Surrogate-model predictions

At the ML-estimated HSE06 level, a complex of As at a Zn site and a Cu_Zn substitution in wurtzite ZnO (remark: shallow levels aren't counted) shows a transition level above valence band (+2/+1) of 1.48 eV. According to ML-predicted HSE06, interstitial F next to interstitial Fe in wurtzite GaN [P63mc] (remark: shallow levels aren't counted) has a transition level for 0/-1 relative to the VBM of 3.17 eV. According to estimated HSE06, the Li_Al-S_O complex in α-Al2O3 [R-3c] (remark: shallow levels aren't counted) has a thermodynamic +2/0 level above the valence band of 2.07 eV. According to ML-estimated HSE06, Y on Ge's site next to Zn on Ge's site in quartz-type GeO2 (remark: shallow levels aren't counted) has a transition level above valence band (-1/-2) of 3.01 eV. According to surrogate HSE06, the nearest-neighbour pair of the C-on-O substitution and the O interstitial in rock-salt MgO (remark: shallow levels aren't counted) has a transition level above valence band (-2/-4) of 5.82 eV. At the ML-HSE06 level, a nearest-neighbor pair of yttrium at a gallium site and lanthanum at a gallium site in β-Ga2O3 [C2/m] (remark: shallow levels aren't counted) shows a transition level above valence band (+1/0) of 0.58 eV. At the surrogate HSE06 level, Pt occupying one Si site and Ge substituting for Si side by side in silicon (remark: shallow levels aren't counted) shows a thermodynamic charge transition level (+2/+1) from the valence band of 0.01 eV. At the surrogate HSE06 level, the 1NN complex of one N atom in place of a host As atom with a single Li atom replacing Al in zinc-blende AlAs [F-43m] (remark: shallow levels aren't counted) shows a thermodynamic 0/-1 level above the valence band of 0.31 eV.